Read every value below as a machine-learned estimate of what the stated method would give, not as a calculation or measurement. Some random noise has been added.

In estimated hybrid DFT (HSE06), the binding energy (positive if they attract) (between neutral defects) associated with Ge-site Br neighboring the Ru interstitial (Br_Ge–Ru_i) in zinc blende Si0.5Ge0.5 (ordered arrangement of the alloy atoms) is 1.99 eV.
The pairing energy (positive if bound) for neutral defects for Hf substituting for Ge paired with N substituting for Si in zinc-blende Si0.5Ge0.5 (ordered alloy), according to estimated hybrid DFT (HSE06), is 2.5 eV.
As for selenium substituting for germanium neighboring copper substituting for germanium in zincblende SiGe (F-43m, cubic, chemically ordered alloy), the E_b (energy released on pairing) for neutral defects with estimated hybrid DFT (HSE06) comes out at 1.5 eV.
With the estimated DFT (r2SCAN) functional, the interfacial dopant segregation energy for an interface between ScNi2Ga and Si(001) containing selenium at a site normally held by Si (remark: an idealized interface) works out to -1.8 eV.
Note on magnesium substituting for Si at the interface of Si(111) with an overlayer of Er (remark: an idealized interface): bulk-to-interface transfer energy (dopant energy at the best interface site minus that in the semiconductor) with estimated DFT (r2SCAN) is -1.94 eV.
Modelling the P–S complex (PHf–SO) in HfZrO₄ (Pc, atomically ordered alloy) with estimated hybrid DFT (HSE06), one finds that the binding energy (positive if they attract) (between neutral defects) is 1.10 eV.
Note that the estimated DFT (r2SCAN) dopant segregation energy (positive if the dopant prefers the semiconductor interior to every interface site) for an interstitial palladium atom where Nb meets Ge(111) (remark: an idealized interface) is -2.2 eV.
